Crystal  Symmetry  Case  Method  Remark  Result
amorphous titanium magnesium oxide (Mg/(Ti+Mg) = 0.39)  -  -  ML-r²SCAN+rVV10  a learned potential made the glass  Young's modulus 125 GPa
amorphous tin titanium aluminum oxide (Ti/(Sn+Ti+Al) = 0.21, Al/(Sn+Ti+Al) = 0.12)  -  -  ML-r2SCAN  a learned potential made the glass  static dielectric constant 16
AgGaTeSe  Cc  Nd on Ga's site  ML-HSE06  further charges may be stable; 4f levels left out  transition level above valence band (+1/0) 0.0 eV
monoclinic Ni7PtGa16S32  C2/m  (001) slab  ML-r²SCAN+rVV10  -  ionization potential 4.2 eV
La4TaNb2N8  Immm  -  ML-r2SCAN  -  resistivity at 300 K 66 μΩ cm
monolayer BiOI on RhTe2  -  -  ML-r²SCAN+rVV10  -  unrelaxed work of separation 0.2 J/m²
Cd2TeSe  I-42d  B on Se's site  ML-HSE06  further charges may be stable  transition level above valence band (0/-1) 0.4 eV
Mo3Lu on amorphous Al2O3 with 7 O/nm² between them  -  -  ML-r2SCAN  a learned potential made the glass  unrelaxed work of separation 2.9 J/m²
amorphous hafnium aluminum barium oxide (Al/(Hf+Al+Ba) = 0.33, Ba/(Hf+Al+Ba) = 0.19)  -  -  ML-r²SCAN+rVV10  a learned potential made the glass  Young's modulus 104 GPa
ScNi2Ga/ZnSe (001)  -  -  ML-r2SCAN  -  interface energy -0.4 J/m²
tetragonal HfGa2Zn  I4/mmm  -  ML-r2SCAN  -  plasma frequency 5.6 eV
Pnna GeAsSe(001) on P63/mmc BaAgSb(10-10)  -  -  ML-r²SCAN+rVV10  this method failed a lab check  work of separation 0.3 J/m²